A fitted model's guesses for possibly hypothetical materials (not calculations).

Crystal	Symmetry	Theory	Resistivity at 300 K [μΩ cm]
BaPd₂SnAs	P2₁/m, #11	ML-DFT-r2SCAN	36.2
TbNi₂Al₃	P6/mmm, #191	ML-DFT-r2SCAN	15.5
NiInGe	Pbcm, #57	ML-DFT-r2SCAN	15.1
CaPd₂Zn₂	I4mm, #107	ML-DFT-r2SCAN	11.4
CaPtCuZn₄	Cmmm, #65	ML-DFT-r2SCAN	14.3
AcBe₃Al₄Zn₅	P6/mmm, #191	ML-DFT-r2SCAN	13.8
MgAuAl	Pnma	ML-DFT-r2SCAN	11.2
Mn₈Nb₃B₁₂AuC	C2, #5	ML-DFT-PBEsol	77
DyGa6W3C7	Cmcm	ML-DFT-r2SCAN	61
CuC₂	R-3m, #166	ML-DFT-r2SCAN	9.8
Gd2Y3In3AgMoW6	Pm	ML-DFT-r2SCAN	75
CoC7	P4/mmm	ML-PBEsol with spin–orbit coupling	13.2
Sr₂CaSbO₆	P2₁/c, #14	ML-DFT-r2SCAN	109
Sn₂GeAs₄	P3m1, #156	ML-PBEsol with spin–orbit coupling	61
As₃Po₂Te₂	R-3m, #166	ML-DFT-r2SCAN	56
MoZn₂B₄	Immm, #71	ML-DFT-PBEsol	10.5
Mn4GeBi	P4/nmm	ML-DFT-r2SCAN	79
Sc₂GeS	Cmcm, #63	ML-DFT-r2SCAN	41.5
Eu₄MgC₃P₂	Cmmm, #65	ML-DFT-PBEsol	69
Sc₃TiN₄	Cmmm, #65	ML-DFT-r2SCAN	14.8
SrMg9Pd2	Pca21	ML-DFT-r2SCAN	20.9
YNiPtC	P4/nmm, #129	ML-DFT-r2SCAN	27.8
Pr₂Ni₂Sn₃	Cmcm, #63	ML-DFT-r2SCAN	66
Li₂NiGa₃	P-3m1, #164	ML-DFT-r2SCAN	13.7